Fr2NaHgF6 (Fm-3m) / ML-r2SCAN / estimated energy gap 0.0 eV